Task: estimate the ML-HSE06 on a learned potential's paths result for Au migration by the vacancy mechanism in Pb3BiAuSeS4 [Cm] (charge: 1, path: the easiest).
Answer: migration energy barrier 0.97 eV

Q: What does ML-HSE06 on a learned potential's paths give for Sr vacancy diffusion in tetragonal SrCuGe₄O₁₀ [P4/ncc] (ion charge: 2, path: the easiest)?
A: The migration energy barrier is 2.89 eV.

Task: estimate the ML-r²SCAN on a learned potential's paths result for diffusion of interstitial Ba in hexagonal BaZrSe₃ [P6₃] (ion charge: 2, path: the easiest).
Answer: migration energy barrier 0.89 eV

Q: What does ML-HSE06 on a learned potential's paths give for O migration by the vacancy mechanism in SeO2 [P41212] (charge: 3, path: the easiest)?
A: The migration energy barrier is 0.55 eV.

Q: What does ML-HSE06 on a learned potential's paths give for Mg vacancy diffusion in rhombohedral MgMnSe₂ [R3̄m] (ion charge: 2, path: the easiest)?
A: The migration energy barrier is 0.91 eV.

Task: estimate the ML-r²SCAN on a learned potential's paths result for C vacancy diffusion in hexagonal MnC₂ [P6/mmm] (path: the easiest).
Answer: migration energy barrier 1.17 eV

Task: estimate the ML-r²SCAN on a learned potential's paths result for Fe migration by the vacancy mechanism in Fe6Si5 [Ibam] (path: the easiest).
Answer: migration energy barrier 1.66 eV

Task: estimate the ML-HSE06 on a learned potential's paths result for Sr migration by the interstitial mechanism in Ba2SrWN4 [Fddd] (charge: 2, path: the easiest).
Answer: migration energy barrier 0.58 eV

Task: estimate the ML-r²SCAN+rVV10 on a learned potential's paths result for Sr vacancy diffusion in monoclinic Sr₂YBiSe₅ [Cm] (ion charge: 3, path: the easiest).
Answer: migration energy barrier 1.20 eV

Q: What does ML-HSE06 on a learned potential's paths give for Ni vacancy diffusion in monoclinic Ni₂MnTi₂O₈ [C2/c] (ion charge: 2, path: the easiest)?
A: The migration energy barrier is 1.37 eV.

Q: What does ML-r²SCAN+rVV10 on a learned potential's paths give for S vacancy diffusion in orthorhombic Cu₂NiS₃ [Pbam] (ion charge: -2, path: the easiest)?
A: The migration energy barrier is 0.85 eV.

Task: estimate the ML-HSE06 on a learned potential's paths result for Hg vacancy diffusion in trigonal HgS [P3₂21] (ion charge: 2, path: the easiest).
Answer: migration energy barrier 0.65 eV

Q: What does ML-HSE06 on a learned potential's paths give for Ca vacancy diffusion in B3 CaS (ion charge: 2, path: the easiest)?
A: The migration energy barrier is 0.77 eV.

Q: What does ML-r²SCAN on a learned potential's paths give for Sc migration by the vacancy mechanism in ScInO3 [Ibca] (charge: 3, path: the easiest)?
A: The migration energy barrier is 2.36 eV.

Task: estimate the ML-r²SCAN+rVV10 on a learned potential's paths result for Th vacancy diffusion in orthorhombic Nd₂ThS₅ [Pnma] (ion charge: 2, path: the easiest).
Answer: migration energy barrier 1.94 eV

Q: What does ML-r²SCAN on a learned potential's paths give for Mo migration by the interstitial mechanism in Mo26Sb [Im-3m] (path: the easiest)?
A: The migration energy barrier is 0.31 eV.

Q: What does ML-r²SCAN+U on a learned potential's paths give for O vacancy diffusion in rhombohedral BaSr₂Sc₈CoO₁₉ [R3̄m] (ion charge: -2, path: the easiest)?
A: The migration energy barrier is 1.02 eV.

Task: estimate the ML-HSE06 on a learned potential's paths result for Zn migration by the interstitial mechanism in Zn4ScGaO7 [P63/mmc] (charge: 2, path: the easiest).
Answer: migration energy barrier 0.76 eV

Q: What does ML-r²SCAN+rVV10 on a learned potential's paths give for O migration by the vacancy mechanism in Mo3O4 [P21/c] (charge: -2, path: the easiest)?
A: The migration energy barrier is 1.45 eV.

Q: What does ML-r²SCAN on a learned potential's paths give for diffusion of interstitial Hg in orthorhombic ScNiHg [Pnma] (path: the easiest)?
A: The migration energy barrier is 0.23 eV.

Q: What does ML-r²SCAN on a learned potential's paths give for Pd vacancy diffusion in hexagonal WPd₇ [P6̄m2] (path: the easiest)?
A: The migration energy barrier is 1.00 eV.

Q: What does ML-HSE06 on a learned potential's paths give for Ta vacancy diffusion in tetragonal Ta₂O₅ [P4₂/mmc] (ion charge: 2, path: the easiest)?
A: The migration energy barrier is 2.37 eV.

Q: What does ML-r²SCAN+rVV10 on a learned potential's paths give for Bi vacancy diffusion in rhombohedral Y₃Bi [R3̄m] (path: the easiest)?
A: The migration energy barrier is 1.81 eV.

Q: What does ML-r²SCAN on a learned potential's paths give for Fe vacancy diffusion in orthorhombic Fe₃NiP₂ [Pmm2] (path: the easiest)?
A: The migration energy barrier is 1.49 eV.

Task: estimate the ML-r²SCAN on a learned potential's paths result for La vacancy diffusion in tetragonal LiLaC [P4/mmm] (path: the easiest).
Answer: migration energy barrier 1.01 eV

Q: What does ML-r²SCAN+rVV10 on a learned potential's paths give for B migration by the vacancy mechanism in Si3BAs5 [C2/m] (path: the easiest)?
A: The migration energy barrier is 1.90 eV.

Q: What does ML-HSE06 on a learned potential's paths give for Zn vacancy diffusion in monoclinic BaSr₄Zn₃Hg₂TeS₉ [P2₁/c] (ion charge: 2, path: the easiest)?
A: The migration energy barrier is 1.31 eV.

Task: estimate the ML-r²SCAN on a learned potential's paths result for diffusion of interstitial Sr in orthorhombic Sr₂Ca₂Zn₂Si₂C [Amm2] (path: the easiest).
Answer: migration energy barrier 0.42 eV

Q: What does ML-r²SCAN on a learned potential's paths give for Ra migration by the vacancy mechanism in Ra(N3)2 [Fddd] (charge: 2, path: the easiest)?
A: The migration energy barrier is 1.50 eV.

Q: What does ML-r²SCAN on a learned potential's paths give for Mg vacancy diffusion in cubic Mg₇Ag [Fm3̄m] (path: the easiest)?
A: The migration energy barrier is 0.39 eV.

Q: What does ML-r²SCAN on a learned potential's paths give for diffusion of interstitial La in monoclinic La₂Pt₂Al [C2/c] (path: the easiest)?
A: The migration energy barrier is 0.51 eV.

Q: What does ML-r²SCAN on a learned potential's paths give for Pt vacancy diffusion in orthorhombic Sc₁₂Cu₅Ag₅Pt₂ [Cmmm] (path: the easiest)?
A: The migration energy barrier is 2.18 eV.